These calculated values have been blurred a little, so none is exact

Compound; Symmetry; Case; Method; Remark; Result
cubic Sc2O3; Ia-3; nearest-neighbour configuration of F at a site normally held by O and F at a site normally held by O; approximate HSE06; -; (+2/0) level measured from the valence band maximum 5.34 eV
alpha-Al2O3; -; Si on Al's site next to interstitial O; approximate HSE06; -; thermodynamic charge transition level (+2/+1) from the valence band 0.86 eV
ZnTe; F-43m; 1NN complex of one Al atom in place of a host Zn atom with the H_i defect; approximate HSE06; -; transition level above valence band (+2/0) 0.54 eV
4H-SiC; P63mc; C at a site normally held by Si directly beside substitutional F on the C site; approximate HSE06; -; energy of the -1/-3 transition above the valence band top 2.67 eV
baddeleyite-type HfO2; -; oxygen vacancy beside aluminum in place of one hafnium atom; approximate HSE06; at or just beyond a band edge in HSE06; -2/-3 ionization level above the VBM 5.28 eV
β-Ga2O3; -; nearest-neighbour configuration of F at a site normally held by O and a vacant O site; approximate HSE06; -; ε(+3/+1) referenced to the valence band edge 2.54 eV
A-La2O3; -; Ge-on-La substitution immediately neighbouring Y on the La sublattice; approximate HSE06; "Ge_La–Y_La(-1) has rearranged away from the named sites; the host may rearrange around Ge_La–Y_La(-1); the host may rearrange around Ge_La–Y_La(-3)"; -1/-3 charge-state transition energy above the VBM 4.35 eV
HfSiO4; I41/amd; P atom occupying a Si site; approximate HSE06; some electrons of P_Si(-3) may be the host's own; thermodynamic -1/-3 level above the valence band 6.6 eV
rock-salt MgO; -; F substituting for O in the first coordination shell of one B atom in place of a host Mg atom; approximate HSE06; B_Mg–F_O can rearrange into a lower defect; transition level above valence band (+2/+1) 5.29 eV
HfZrO4; Pc; Y atom occupying a Zr site beside a La atom occupying a Hf site, an ordered alloy; approximate HSE06; -; ε(0/-2) above the valence band maximum 1.11 eV
sinoite (Si2N2O); -; N vacancy; approximate HSE06; "v_N(0) can rearrange into a lower defect; v_N can rearrange into a lower defect"; ε(+1/0) above the valence band maximum 3.18 eV
monoclinic ZrO2; P21/c; complex of a Nb_Zr substitution and interstitial O; approximate HSE06; "Nb_Zr–O_i(-3) is lower with its parts further apart; the host may rearrange around Nb_Zr–O_i(-3)"; energy of the -2/-3 transition above the valence band top 5.16 eV
α-quartz SiO2; -; first-neighbour pair formed by one Mg atom in place of a host Si atom and substitutional Mg on the Si site; approximate HSE06; Mg_Si–Mg_Si can rearrange into a lower defect; thermodynamic charge transition level (-1/-2) from the valence band 4.62 eV
rutile GeO2; -; nearest-neighbor pair of a Si atom occupying a Ge site and As at a Ge site; approximate HSE06; -; thermodynamic +1/-1 level above the valence band 3.63 eV
wurtzite GaN; -; P_N substitution; approximate HSE06; -; ε(+1/0) referenced to the valence band edge 0.02 eV
InGaZnO4; P2/m; Sn_In-V_Ga complex, an ordered alloy; approximate HSE06; "Sn_In–v_Ga(+2) can rearrange into a lower defect; the host may rearrange around Sn_In–v_Ga(+2); the host may rearrange around Sn_In–v_Ga(+1)"; (+2/+1) level measured from the valence band maximum 0.78 eV